Estimates, from a fitted model

For each compound: ML-estimated bandgap [electron-volts]; ML-estimated thermal conductivity [W/(m K)]; ML-estimated ε_0
magnesium zinc phosphide (Mg₀.₈Zn₂.₂P₂) 1.44 2.58 20
Y₄Ir(SeS)₄ (C2/m, #12) 1.34 1.98 14
cadmium phosphide (Cd₄P₃) 0.65 2.28 20
NaCdSbSe3 1.72 0.60 21
MgB2O4 8.49 14.4 6.6
Cs₂Hg₃S₈Si₂ 2.95 0.472 12
magnesium indium arsenide (MgIn₂As₂) 0.56 2.21 22
Sn0.88Ge0.12Se 0.85 0.82 39
mercury magnesium telluride (Hg₀.₅₁Mg₀.₄₉Te) 1.18 1.11 13
NiC₂S₂N₁.₉Au₀.₁ 2.22 4.87 6.6
chromium silicide (Cr₁₅Si₂₆) 0.42 11.0 51
Cs-Mg-Bi compound CsMgBi 0.18 1.97 13
Be3P2 1.56 19.6 11
Ga1.2Cu1.34Se1.66 1.61 3.37 12
sodium magnesium nitride (NaMgN) 2.19 6.6 11
Nb₂.₉₇Sb₀.₀₃CuO₈ 1.47 2.27 31
Sb₁.₃₂Ga₀.₆₈Te₀.₀₆ 0.63 2.71 24
RbAgHfS₁.₂Se₁.₈ 1.52 0.61 24
AlCd2AgSe4 1.86 0.97 9
Zn₀.₅₅S₀.₆₁Ga₀.₄₅P₀.₃₉ 2.63 9.1 10
CsRb(ZrSe₄)₂ 1.69 0.72 13
R-3m RbPr0.6Sm0.4S2 3.45 1.74 12
Cu₂ZnSn₀.₀₉Ge₀.₉₁Se₄ 1.31 3.05 12
rubidium aluminum indium selenide (Rb₂AlInSe₄) 2.74 0.81 8
K₃Al₂P₃S₁₂ 3.20 1.38 7.6
Mg₁₂Ge₁₇B₈O₅₈ 5.60 3.83 8
lutetium tantalum selenide (LuTaSe₄) (I4₁/amd, #141) 1.04 1.59 18
Zn₅In₄Te₄S₇ 2.19 1.59 11
cesium calcium thulium bromide (CsCa₀.₉₉Tm₀.₀₁Br₃) 6.61 0.69 8
Na₂S₄SiZn 3.83 1.38 9
Sn₃Er₂(PS₄)₄ 2.26 0.94 15
Nb₃Ge₂S₇ 0.77 4.16 16